Surrogate-model predictions

estimated HSE06 gives a complex of an As-on-Hf substitution and a W-on-Hf substitution in monoclinic HfO2 in P21/c, monoclinic (remark: shallow levels aren't counted) an acceptor ionization energy (0/−) of 3.88 eV.